{"formula": "1L-SnSe contacted by TiC(100)", "xc": "ML-r²SCAN+rVV10 with HSE06 band edges", "remark": "this method failed a lab check", "electron barrier [eV]": 1.1}
{"formula": "1L-SnSe2 contacted by VN(100)", "xc": "ML-r²SCAN+rVV10 with HSE06 band edges", "remark": "this method failed a lab check", "electron barrier [eV]": 0.0}
{"formula": "1L-PtSe2 contacted by TiC(100)", "xc": "ML-r²SCAN+rVV10 with HSE06 band edges", "remark": "this method failed a lab check", "electron barrier [eV]": 0.7}
{"formula": "monolayer BiOCl on NiTe2", "xc": "ML-r²SCAN+rVV10 with HSE06 band edges", "remark": "this method failed a lab check", "electron barrier [eV]": 0.0}
{"formula": "1L-BiOBr contacted by NiSi2(110)", "xc": "ML-r²SCAN+rVV10 with HSE06 band edges", "remark": "this method failed a lab check", "electron barrier [eV]": -0.2}
{"formula": "1L-GaS contacted by Zr(0001)", "xc": "ML-r²SCAN+rVV10 with HSE06 band edges", "remark": "this method failed a lab check", "electron barrier [eV]": 1.7}
{"formula": "monolayer GeSe on Ni(111)", "xc": "ML-r²SCAN+rVV10 with HSE06 band edges", "remark": "this method failed a lab check", "electron barrier [eV]": 0.9}
{"formula": "1L-GaTe contacted by ZrC(100)", "xc": "ML-r²SCAN+rVV10 with HSE06 band edges", "remark": "this method failed a lab check", "electron barrier [eV]": 0.5}
{"formula": "1L-SnS contacted by Zn(10-10)", "xc": "ML-r²SCAN+rVV10 with HSE06 band edges", "remark": "this method failed a lab check", "electron barrier [eV]": 0.9}
{"formula": "1L-GeSe contacted by Ti(0001)", "xc": "ML-r²SCAN+rVV10 with HSE06 band edges", "remark": "this method failed a lab check", "electron barrier [eV]": 1.1}
{"formula": "monolayer h-BN on Cd(0001)", "xc": "ML-r²SCAN+rVV10 with HSE06 band edges", "remark": "this method failed a lab check", "electron barrier [eV]": 2.4}
{"formula": "1L-BiOBr contacted by TaN(110)", "xc": "ML-r²SCAN+rVV10 with HSE06 band edges", "remark": "this method failed a lab check", "electron barrier [eV]": -0.5}